Surrogate-model predictions

estimated r2SCAN+rVV10 gives P63mc ZnO(10-10) on Immm Na2PtO2(011) a W_sep of 1.67 J/m². estimated r2SCAN+rVV10 predicts that Pd2B(110) [Pnnm]/Ag(111) [Fm-3m] has a W_sep of 2.13 J/m². estimated r2SCAN+rVV10 predicts that Mo3Ge(111) [Pm-3n]/ScAl3C3(0001) [P63/mmc] (remark: this method failed a lab check: work of separation) has a W_sep of 2.96 J/m². estimated r2SCAN+rVV10 gives Pt(111) [Fm-3m]/KMgF3(100) [Pm-3m] (remark: this method failed a lab check: work of separation) a W_sep of 0.65 J/m².